Estimates, from a fitted model

# ML-estimated volume per atom [Å³]; ML-estimated bulk modulus [GPa]; ML-estimated ΔH_f [eV/atom]
AgAs7PS7F: 24.3 18 -0.26
hafnium potassium selenide (HfK4Se4): 34.3 17 -1.5
SiIn4S4: 25.3 25 -0.58
C3ICl2: 21.3 12 0.03
Zr2ON2: 12.31 210 -2.4
holmium niobium zinc oxide (HoNb2ZnO8): 11.84 170 -3.0
KBa2AuO4 (Pmn21): 18.45 68 -2.0
Ba3As2H26C6S6N8: 12.50 15 -0.35
Gd3Mn29Si4B10 (P4/nmm): 11.68 150 -0.38
TbSi3Ir: 16.88 140 -0.8
Li2H7C4S6: 14.65 10 -0.22
CeAlS2O: 17.90 90 -2.5
I2K2N2NiO12: 14.80 27 -0.80
ordered Na0.5Li2.5Tl2 (R3m): 20.9 27 -0.23
Ge2Os: 15.52 190 -0.10
YCs3Os3H2O10: 16.10 55 -1.7
Ti2Al intermetallic: 16.67 110 -0.31
CaSi2Ru2: 16.91 120 -0.71
SrScCoBiTe6 (P-1): 29.4 39 -0.80
tin gold fluoride (SnAuF7) (P21/m): 14.46 20 -1.8
GaGe2O9SrTa: 14.01 90 -2.5
GaNa9O24Te6: 12.68 73 -1.6
YMgAsO: 18.04 90 -2.3
Zn2MoO3F4: 12.52 71 -2.3